Learned estimates of DFT results for real and hypothetical materials (not first-principles results).

[ML-r2SCAN+rVV10] HfLaAlPOx glass (Hf:La:Al:P = 43:28:15:14) (remark: a learned potential made the glass): density = 6.65 g/cm³
[ML-r²SCAN] monoclinic Ge₃PdSe₂ICl₃(010) (space group Cm): surface energy = 0.16 J m⁻²
[ML-r2SCAN+U] monoclinic Li₂B₆O₉F₂ (space group Cc) (remark: without LO-TO splitting): highest-frequency Γ mode without LO–TO splitting = 1534 1/cm
[ML-r2SCAN, quasi-harmonic to first order] monoclinic Al₂PtSi (aluminum platinum silicide) (space group P2₁/m): mean linear thermal expansion coefficient at room temperature from r2SCAN = 9.6 ppm/°C
[ML-r²SCAN] amorphous Co44Si31B17Zr8 (remark: a learned potential made the glass; the modulus is about 15% above a fully relaxed glass's): modulus of elasticity in tension = 193 GPa
[ML-HSE06] CaMgS2 (space group Pmmn): predicted energy band gap = 3.79 eV
[ML-r²SCAN] Ra3GdBi2IO7 (space group P1): ε_s = 22.3
[ML-HSE06 + SOC] Al₀.₅In₀.₅As–AlSb heterointerface, coherently strained to (110)-oriented InAs (remark: this method failed a lab check): conduction band offset ΔE_c (positive if lower in In₀.₅Al₀.₅As) = 0.88 eV
[ML-RPBE] orthorhombic KPb₃Te₄ (potassium lead telluride) (space group Cmmm), (110)-oriented surface: DFT-RPBE adsorption energy E_ads of O = 1.48 eV
[ML-r²SCAN] amorphous SiO2/HfO2 with an oxide layer of 50% Gd and 50% Lu, at 10.9×10¹⁴ cations/cm² (remark: a learned potential made the glass; this method failed a lab check; the HfO2 is largely crystalline): change in threshold voltage = -0.345 V
[ML-r²SCAN] Mg3Pb on amorphous ZrO2 with 7 O/nm² between them (remark: a learned potential made the glass): unrelaxed interfacial separation energy per unit area = 3.59 J m⁻²
[ML-r²SCAN] rhombohedral Mg₄Ta₂MoO₁₂ (magnesium tantalum molybdenum oxide) (space group R3̄), temperature: 300: κ_L (avg., isotopically pure, 300 K, r2SCAN-BTE) = 5.0 W/mK
[ML-r²SCAN] amorphous hafnium scandium silicon oxynitride (Sc/(Hf+Sc+Si) = 0.24, Si/(Hf+Sc+Si) = 0.06, N/(N+O) = 0.3) (remark: a learned potential made the glass): DC dielectric constant = 21.7
[ML-r²SCAN] monoclinic K₃Ba₂AmO₆ (potassium barium americium oxide) (space group P2₁), (001)-oriented surface: surface energy = 0.46 J m⁻²
[ML-PBEsol] rhombohedral Ta₄CN₃ (space group R3̄m): intrinsic resistivity at 300 K = 21.4 μΩ cm
[ML-r²SCAN] orthorhombic NaSrBF₄SeO₄(001) (space group Pmmn): surface energy = 0.29 J m⁻²